YNbO4 [P-1], (001) surface, from the bulk band edges by ML-HSE06 hybrid DFT => ionization energy 8.38 eV
ScHfZrAl [Pmmm] by ML-r2SCAN meta-GGA => ΔHf -0.23 eV per atom